Values estimated by a neural network for known or invented materials (not calculations):

With ML-r2SCAN+rVV10 with HSE06 band edges, we obtain for monolayer HfSe₂ on a Zn(10-10) electrode (remark: this method failed a lab check) an electron barrier of 0.2 eV. Calculations on monolayer GaTe on TaSe2 with ML-r2SCAN+rVV10 with HSE06 band edges (remark: this method failed a lab check) yield an electron barrier of 1.7 eV. With ML-r2SCAN+rVV10 with HSE06 band edges, we obtain for monolayer PtS₂ on an Al(111) electrode (remark: this method failed a lab check) an electron barrier of 1.0 eV. With ML-r2SCAN+rVV10 with HSE06 band edges, we obtain for monolayer PtS₂ on a HfN(100) electrode (remark: this method failed a lab check) an electron barrier of 1.0 eV. With ML-r2SCAN+rVV10 with HSE06 band edges, we obtain for monolayer InSe on a Ti₃C₂Cl₂ electrode (remark: this method failed a lab check) an electron barrier of 0.6 eV. With ML-r2SCAN+rVV10 with HSE06 band edges, we obtain for monolayer WSSe (Se side down) on Ti3C2Cl2 (remark: this method failed a lab check) an electron barrier of 1.3 eV. Calculations on monolayer SnSe₂ on a Sb(0001) electrode with ML-r2SCAN+rVV10 with HSE06 band edges (remark: this method failed a lab check) yield an electron barrier of 0.1 eV. With ML-r2SCAN+rVV10 with HSE06 band edges, we obtain for monolayer PdS₂ on a Zn(0001) electrode (remark: this method failed a lab check) an electron barrier of 0.5 eV. With ML-r2SCAN+rVV10 with HSE06 band edges, we obtain for monolayer WSSe (Se side down) on an In(101) electrode (remark: this method failed a lab check) an electron barrier of 0.7 eV. Calculations on monolayer GaS on HfTe2 with ML-r2SCAN+rVV10 with HSE06 band edges (remark: this method failed a lab check) yield an electron barrier of 1.3 eV. With ML-r2SCAN+rVV10 with HSE06 band edges, we obtain for monolayer InSe on a Ru(11-20) electrode (remark: this method failed a lab check) an electron barrier of 1.0 eV. With ML-r2SCAN+rVV10 with HSE06 band edges, we obtain for monolayer WSi₂N₄ on a Sb(0001) electrode (remark: this method failed a lab check) an electron barrier of 1.2 eV. With ML-r2SCAN+rVV10 with HSE06 band edges, we obtain for monolayer h-BN on Ir(111) (remark: this method failed a lab check) an electron barrier of 3.8 eV. Calculations on monolayer PtTe₂ on a ZrTe₂ electrode with ML-r2SCAN+rVV10 with HSE06 band edges (remark: this method failed a lab check) yield an electron barrier of 0.9 eV. Calculations on monolayer PtS₂ on a Ti(10-10) electrode with ML-r2SCAN+rVV10 with HSE06 band edges (remark: this method failed a lab check) yield an electron barrier of 2.0 eV. With ML-r2SCAN+rVV10 with HSE06 band edges, we obtain for monolayer SnSe on As(0001) (remark: this method failed a lab check) an electron barrier of 1.0 eV. With ML-r2SCAN+rVV10 with HSE06 band edges, we obtain for monolayer BiOCl on a VN(100) electrode (remark: this method failed a lab check) an electron barrier of -0.4 eV. With ML-r2SCAN+rVV10 with HSE06 band edges, we obtain for monolayer BiOI on an In(101) electrode (remark: this method failed a lab check) an electron barrier of -0.4 eV. Calculations on monolayer ZrSe₂ on a TiSe₂ electrode with ML-r2SCAN+rVV10 with HSE06 band edges (remark: this method failed a lab check) yield an electron barrier of 0.5 eV. With ML-r2SCAN+rVV10 with HSE06 band edges, we obtain for monolayer GaSe on a Fe(110) electrode (remark: this method failed a lab check) an electron barrier of 0.8 eV. Calculations on monolayer GaS on PdBi2 with ML-r2SCAN+rVV10 with HSE06 band edges (remark: this method failed a lab check) yield an electron barrier of 0.4 eV. With ML-r2SCAN+rVV10 with HSE06 band edges, we obtain for monolayer α-In₂Se₃ (octahedral In down) on a CoSi₂(110) electrode (remark: this method failed a lab check) an electron barrier of -0.2 eV. Calculations on monolayer WSi₂N₄ on a Nb(100) electrode with ML-r2SCAN+rVV10 with HSE06 band edges (remark: this method failed a lab check) yield an electron barrier of 0.2 eV. With ML-r2SCAN+rVV10 with HSE06 band edges, we obtain for monolayer ZrS₂ on a Pd(110) electrode (remark: this method failed a lab check) an electron barrier of 0.6 eV.